## PbHfO3/BaSnO3 interface on a (001) YScO3 substrate
an ML model of a dielectric-dependent hybrid+SOC results
remark: this method failed a lab check
electron barrier from the first layer into the second: -1.04 eV

## Ba0.5Pb0.5Zr0.5Ge0.5O3/YSc0.5In0.5O3 interface on a (001) K0.5Na0.5Ta0.25Nb0.75O3 substrate
an ML model of a dielectric-dependent hybrid+SOC results
remark: this method failed a lab check
electron barrier from the first layer into the second: 1.78 eV

## SrGeO3/KTa0.75Nb0.25O3 on PbZr0.25Ti0.75O3(001)
an ML model of a dielectric-dependent hybrid+SOC results
remark: this method failed a lab check
electron barrier from the first layer into the second: 1.04 eV

## PbHf0.25Ge0.75O3/SrSnO3 interface on a (001) SrTiO3 substrate
an ML model of a dielectric-dependent hybrid+SOC results
remark: this method failed a lab check
electron barrier from the first layer into the second: 0.18 eV

## K0.5Ag0.5NbO3/Ba0.5Sr0.5Hf0.25Ti0.75O3 interface on a (001) Ba0.5Sr0.5TiO3 substrate
an ML model of a dielectric-dependent hybrid+SOC results
remark: this method failed a lab check
electron barrier from the first layer into the second: 0.53 eV

## CaTiO3/CaHf0.5Ti0.5O3 interface on a (001) PrGaO3 substrate
an ML model of a dielectric-dependent hybrid+SOC results
remark: this method failed a lab check
electron barrier from the first layer into the second: 0.76 eV

## β-AlGaO3/β-Al0.25In0.5Ga1.25O3 on β-In0.25Ga1.75O3(001)
an ML model of a dielectric-dependent hybrid+SOC results
remark: this method failed a lab check
electron barrier from the first layer into the second: -0.94 eV

## La0.5Bi0.5GaO3/K0.5Na0.5Ta0.75Nb0.25O3 interface on a (001) LaSc0.25In0.75O3 substrate
an ML model of a dielectric-dependent hybrid+SOC results
remark: this method failed a lab check
electron barrier from the first layer into the second: -0.91 eV

## AgNbO3/CaHf0.75Sn0.25O3 on YGaO3(001)
an ML model of a dielectric-dependent hybrid+SOC results
remark: this method failed a lab check
electron barrier from the first layer into the second: 3.34 eV

## Sr0.5Pb0.5Hf0.25Sn0.75O3/La0.5Y0.5LuO3 on Sr0.5Pb0.5TiO3(001)
an ML model of a dielectric-dependent hybrid+SOC results
remark: this method failed a lab check
electron barrier from the first layer into the second: 2.50 eV

## PbZr0.25Ti0.75O3/SrHf0.75Ti0.25O3 interface on a (001) KTa0.5Nb0.5O3 substrate
an ML model of a dielectric-dependent hybrid+SOC results
remark: this method failed a lab check
electron barrier from the first layer into the second: 1.18 eV

## BaHf0.25Sn0.75O3/BiGa0.5Y0.5O3 interface on a (001) YScO3 substrate
an ML model of a dielectric-dependent hybrid+SOC results
remark: this method failed a lab check
electron barrier from the first layer into the second: 0.26 eV